ML estimates for known or invented materials

With ML-r²SCAN+rVV10, we obtain for monoclinic Ag5P9PtS20 [Cm, #8] an estimated energy gap of 1.1 eV.
With ML-r²SCAN+rVV10, we obtain for tetragonal Cs2Rb3K2Ag8V5O20 [I-42m, #121] an estimated energy gap of 2.0 eV.
With ML-r²SCAN+rVV10, we obtain for K5AuO2Se [P4/mmm] an estimated energy gap of 1.6 eV.
With ML-r2SCAN meta-GGA, we obtain for orthorhombic LuNi3B2 [Cmmm, #65] an estimated energy gap of 0.0 eV.
Calculations on Sc3Hf4TiN8 [R-3m] with ML-r2SCAN meta-GGA yield an estimated energy gap of 0.0 eV.
Calculations on Co13Ga22 [I-42d] with ML-r2SCAN meta-GGA yield an estimated energy gap of 0.0 eV.
Calculations on orthorhombic K3LiCa2F9 [Cmmm, #65] with ML-r2SCAN meta-GGA yield an estimated energy gap of 0.0 eV.
With ML-r2SCAN meta-GGA, we obtain for orthorhombic NaLi3HgTeO6 [Cmc2_1, #36] an estimated energy gap of 2.1 eV.
Calculations on Ni3W4S8Br6 [P312] with ML-r²SCAN+rVV10 yield an estimated energy gap of 1.0 eV.
With ML-r²SCAN+U, we obtain for triclinic TlCr2In4ReI18 [P1, #1] an estimated energy gap of 0.6 eV.
With ML-r2SCAN meta-GGA, we obtain for TaNbTe5 [P-1] an estimated energy gap of 0.0 eV.
With ML-r²SCAN+rVV10, we obtain for Zn2TiTe4 [Cm] an estimated energy gap of 0.0 eV.